Surrogate-model predictions

| Crystal | Space group | Case | Theory | Result |
|---|---|---|---|---|
| anatase TiO2 | - | interstitial Co atom with charge +2 | ML-HSE06 | migration barrier 0.87 eV |
| ZrSiO4 | I41/amd | interstitially diffusing C in the +4 charge state, zircon-type | ML-estimated r2SCAN | migration barrier 1.78 eV |
| zinc-blende GaAs | - | I_int with charge +3 | ML-r2SCAN | rate-limiting migration barrier 1.69 eV |
| ZrO2 | P42/nmc | vanadium migration by the interstitial mechanism, tetragonal, charge +5 | ML-r2SCAN | migration barrier 2.38 eV |
| SiC | P63mc | Li migration by the vacancy mechanism, 4H, on Si's site, paired with a vacancy of Si, charge +1 | ML-predicted HSE06 | activation energy for migration 4.62 eV |
| Ga2O3 | C2/m | interstitial Pd atoms in charge state +3, β-phase | surrogate r2SCAN | diffusion barrier 0.87 eV |
| MoS2 | P63/mmc | migration of interstitial Ga, bulk 2H, charge -1 | surrogate r2SCAN | migration barrier 1.16 eV |
| BN | F-43m | -5 state of the Na_B–V_B complex, zinc-blende | surrogate r2SCAN | migration barrier 3.26 eV |
| BAs | F-43m | Hf migration by the vacancy mechanism, zinc-blende, on B's site, paired with a vacancy of B, charge -2 | ML-predicted r2SCAN | migration enthalpy 3.75 eV |
| Si | Fd-3m | Zr migration by the vacancy mechanism, diamond-cubic, on Si's site, paired with a vacancy of Si, charge +1 | surrogate r2SCAN | migration barrier 2.37 eV |
| AlAs | - | Si_Al–V_Al complex, q = -2, zinc-blende | estimated r2SCAN | migration barrier 2.4 eV |
| HfO2 | P21/c | As_O with a neighbouring V_O in charge state +1, monoclinic | ML-r2SCAN | activation energy for migration 2.87 eV |